Surrogate-model predictions

With ML-HSE06, we obtain for a nearest-neighbor pair of an extra, interstitial Cu atom and an Ag_Hf substitution in HfO2 (Pca21) a pair binding energy at total charge 0 of 1.69 eV.